Estimates, from a fitted model

Columns: ML-estimated band gap [electronvolts]; ML-estimated thermal conductivity κ [W/(cm K)]; ML-estimated highest zone-centre phonon frequency [cm⁻¹]
Cs3Y3WS8 is 1.68 0.0105 404
ZnGeO2 (Pna21) is 3.24 0.0358 679
Cd0.1Mg0.9Cl2 is 6.83 0.0232 357
In2Cs2S5 is 2.86 0.0085 391
SnTeSe is 0.63 0.0159 218
Ba0.89Ge0.11S is 3.02 0.0115 267
BaBiWClO5 is 3.38 0.0125 873
C0.98N0.02 is 3.52 4.57 1551
Tl4CuSb2Cl12 is 1.74 0.00371 297
CuCsI3 is 1.45 0.00415 164
GaAgSi3Se8 is 2.52 0.0072 509
Te2SI2 (Pnma) is 1.26 0.0067 335
orthorhombic Cu2AgPS4 (Pmn21) is 2.42 0.0081 516
Cs2BaTi3Se8 is 0.78 0.00437 344
CsPbI0.73Br2.27 is 2.24 0.00231 132
Sr4GdB3RuO12 is 2.34 0.0173 1304
CsPb0.84Sn0.16I3 is 1.56 0.00250 117
AlN0.95C0.05 is 5.84 0.67 790
LuAl2Cl0.7Br0.3O4 is 6.61 0.0394 892
Ba5ZnGa6Se15 is 2.55 0.0073 302
In2S0.75Se2.25 is 1.85 0.0118 318
GdLiCs2Cl6 elpasolite is 6.23 0.0081 276
ErPrSe3 is 1.60 0.0113 215
Ba4Sb3Se8Cl is 1.48 0.0056 229